# Estimates from a network trained on simulations (not calculations)

With ML-r2SCAN, we obtain for CaAs3Se6 in P63/mcm an ε_2 at 3 eV excluding the intraband (Drude) term of 17.

Calculations on cubic ZnTiRhMg in F-43m with ML-r2SCAN yield an ε_2 at 3 eV excluding the intraband (Drude) term of 15.